A fitted model's guesses for possibly hypothetical materials (not calculations):

| crystal | symmetry | theory | remark | result |
|---|---|---|---|---|
| SrAg$_{2}$SnS$_{4}$ | #23 | ML-r²SCAN | - | electron effective mass along c 0.3 m_0 |
| Ti5Fe5Cu2Si4 | Amm2 | ML-r²SCAN | - | P-wave velocity V$_{P}$ 6.8 km/s |
| PbLaCuO$_{3}$ | #63 | ML-r²SCAN | - | mass density 7.4 g/cm³ |
| Hg6Bi6Sb15Te8 | Cmce | ML-r2SCAN+rVV10 | - | ρ$_{0λ}$ along the best axis 38 ×10⁻¹⁶ Ω m² |
| NaEr(NbO$_{4}$)F | #12 | ML-r²SCAN | - | Debye temperature θ$_{D}$ from the average phonon frequency 614 K |
| ZnO(0001)/Er interface | - | ML-r2SCAN with HSE06 band edges | this method failed a lab check; 4f levels left out | p-type Schottky barrier 2.7 eV |
| Al$_{2}$P$_{4}$O$_{13}$ | #20 | ML-r2SCAN shifted to the HSE06 gap | - | lowest photon energy with direct absorption coefficient α$_{dir}$ ≥ 1 μm⁻¹ 8.9 eV |
| Sn2Se3S | P-1 | ML-r2SCAN + SOC | - | E$_{g}$ (r2SCAN+SOC) 0.8 eV |